crystal; space group; method; remark; result
Si2B; I4_1/amd, no. 141; ML-r2SCAN meta-GGA; -; elastic shear modulus 87 GPa
Pt(001)/Al-terminated Ti2AlC(0001) interface; -; ML-r2SCAN+rVV10; this method failed a lab check; work of separation (WoS) 5.24 J/m^2
Ag0.5K0.5TaO3–SrTi0.25Hf0.75O3 heterointerface grown on BiLuO3(001); -; an ML model of a dielectric-dependent hybrid with spin–orbit coupling; this method failed a lab check; conduction band offset (SrHf0.75Ti0.25O3 relative to K0.5Ag0.5TaO3) 0.84 eV
La2O2Te(103) grown on RbAu(110); -; ML-r2SCAN+rVV10 with HSE06 band edges; -; valence band offset (La2O2Te relative to RbAu) -0.49 eV